Learned estimates of DFT results for known or invented materials (not first-principles results).

Pm-3m Ca3SnO(110) on F-43m BN(110)
functional: ML-r2SCAN+rVV10 with HSE06 band edges
valence band step from BN to Ca₃SnO: 4.6 eV

P-3m1 BaMg2As2(0001) on P6322 BaAl2O4(0001)
functional: ML-r2SCAN+rVV10 with HSE06 band edges
valence band step from BaAl₂O₄ to BaMg₂As₂: 3.7 eV

monoclinic ScNbO₄ (111̄)/tetragonal CuAlS₂ (110) heterojunction
functional: ML-r2SCAN+rVV10 with HSE06 band edges
valence band step from CuAlS₂ to ScNbO₄: -2.9 eV

cubic GaAs (110)/rhombohedral RbYS₂ (101̄4) heterojunction
functional: ML-r2SCAN+rVV10 with HSE06 band edges
valence band step from RbYS₂ to GaAs: 1.4 eV

hexagonal K₃Sb (0001)/PbFCl-type BaHBr (001) heterojunction
functional: ML-r2SCAN+rVV10 with HSE06 band edges
valence band step from BaHBr to K₃Sb: 3.6 eV

tetragonal SrMoO₄ (001)/hexagonal WS₂ (0001) heterojunction, coincidence cell 2
functional: ML-r2SCAN+rVV10 with HSE06 band edges
valence band step from WS₂ to SrMoO₄: -2.8 eV

orthorhombic Rb₂PtS₂ (001)/orthorhombic Sc₂S₃ (001) heterojunction
functional: ML-r2SCAN+rVV10 with HSE06 band edges
valence band step from Sc₂S₃ to Rb₂PtS₂: 1.0 eV

Fd-3m C(111) on P-31m CaSb2O6(10-11)
functional: ML-r2SCAN+rVV10 with HSE06 band edges
valence band step from CaSb₂O₆ to C: 2.0 eV

trigonal CaZn₂As₂ (101̄1)/rhombohedral RbLaO₂ (0001) heterojunction, coincidence cell 3
functional: ML-r2SCAN+rVV10 with HSE06 band edges
valence band step from RbLaO₂ to CaZn₂As₂: -0.2 eV

Fm-3m CdF2(110) on P-4m2 Ga2AsP(001) [zincblende (100)]
functional: ML-r2SCAN+rVV10 with HSE06 band edges
valence band step from Ga₂AsP to CdF₂: -4.7 eV

I-4 BAsO4(100) on Pm-3m SrTiO3(100), fit 2
functional: ML-r2SCAN+rVV10 with HSE06 band edges
valence band step from SrTiO₃ to BAsO₄: -4.2 eV

SiO₂ (101) [I4̄2d]/tetragonal BaTiO₃ (100) heterojunction
functional: ML-r2SCAN+rVV10 with HSE06 band edges
valence band step from BaTiO₃ to SiO₂: -1.9 eV